Machine-learning estimates, not calculations

1. TaB₂ (101̄1)/YP (100) interface: ML-estimated r2SCAN+rVV10 W_sep 1.45 J/m^2
2. PtAl (100)/CdAs₂O₆ (101̄0) interface: ML-estimated r2SCAN+rVV10 (remark: this method failed a lab check: work of separation) W_sep 2.64 J/m^2
3. CoGe (110)/YbPd (111) interface: ML-estimated r2SCAN+rVV10 W_sep 2.97 J/m^2
4. NbAs (001)/TaN (101̄0) (P6̄2m) interface: ML-estimated r2SCAN+rVV10 W_sep 4.19 J/m^2